Crystal	Theory	Remark	Conduction-band edge of In0.125Ga0.875As0.5625P0.4375 above that of In0.0625Al0.9375As0.9375Sb0.0625 [eV]
In0.0625Al0.9375As0.9375Sb0.0625/In0.125Ga0.875As0.5625P0.4375 heterostructure, (001) orientation, at the in-plane lattice constant of Si0.5Ge0.5	ML-HSE06 with spin–orbit coupling	this method failed a lab check	0.14